Neural-network predictions for materials that may not exist (not first-principles results):

| Compound | Symmetry | System | Theory | Surface energy [J/m2] |
|---|---|---|---|---|
| tetragonal Ta$_{6}$Hg$_{5}$CO$_{6}$ | P$\bar{4}$2$_{1}$m | (111) surface | ML-r²SCAN | 0.99 |
| monoclinic ordered MgSnAs$_{1.5}$P$_{0.5}$ | C2 | (10$\bar{1}$) surface | ML-r²SCAN | 0.73 |
| cubic Pd$_{9}$Mn$_{7}$ | Pm$\bar{3}$m | (211) surface | ML-r²SCAN | 1.79 |
| ScHf5C6 | C2/m | (11-1) surface | ML-r²SCAN | 2.63 |
| Br3Te | R-3m | (10-17) surface | ML-r2SCAN+rVV10 | 0.14 |
| tetragonal MgMnTe$_{2}$ | I$\bar{4}$2d | (102) surface | ML-r²SCAN | 0.41 |
| BaMg3Ga2 | I4/mmm | (112) surface | ML-r²SCAN | 0.71 |
| KCdCl3 | Pnma | (100) surface | ML-r2SCAN+rVV10 | 0.38 |
| hexagonal AcMgPt$_{2}$ | P6$_{3}$/mmc | (0001) surface | ML-r²SCAN | 1.14 |
| orthorhombic SiOF$_{2}$ | Pnma | (110) surface | ML-r2SCAN+rVV10 | 0.22 |
| orthorhombic SrCa$_{2}$ZnO$_{4}$ | Fdd2 | (010) surface | ML-r²SCAN | 0.92 |
| triclinic Hf$_{2}$ThZrSiS$_{9}$O | P$\bar{1}$ | (11$\bar{3}$) surface | ML-r²SCAN | 0.37 |
| trigonal FePd$_{2}$Be$_{15}$ | P31m | (10$\bar{1}$0) surface | ML-LDA | 2.54 |
| hexagonal LaMg$_{2}$Al$_{3}$ | P6/mmm | (20$\bar{2}$1) surface | ML-r²SCAN | 0.97 |
| tetragonal V$_{4}$Ge$_{2}$N | I4$_{1}$/amd | (100) surface | ML-r²SCAN | 1.71 |
| monoclinic KGeH$_{3}$ | P2$_{1}$/m | (111) surface | ML-r2SCAN+rVV10 | 0.22 |
| orthorhombic ordered K$_{0.5}$Na$_{0.5}$C | Pnma | (013) surface | ML-r²SCAN | 0.31 |
| orthorhombic Sc$_{2}$Pb$_{2}$Se$_{5}$ | Cmcm | (170) surface | ML-r2SCAN+rVV10 | 0.51 |
| Cu27Ag13 | P1 | (001) surface | ML-r²SCAN | 1.20 |
| hexagonal Nb$_{5}$Ge$_{3}$C | P6$_{3}$/mcm | (10$\bar{1}$0) surface | ML-r²SCAN | 2.09 |
| Li3NiNbO5 | P-1 | (-212) surface | ML-r²SCAN | 0.89 |
| cubic Ce$_{2}$Lu$_{2}$O$_{7}$ | Fd$\bar{3}$m | (211) surface | ML-r2SCAN+rVV10 | 1.56 |
| monoclinic Ru$_{2}$As$_{3}$ | C2/m | (11$\bar{1}$) surface | ML-r²SCAN | 1.08 |
| trigonal PtZnAl | P$\bar{3}$m1 | (01$\bar{1}$1) surface | ML-r²SCAN | 1.21 |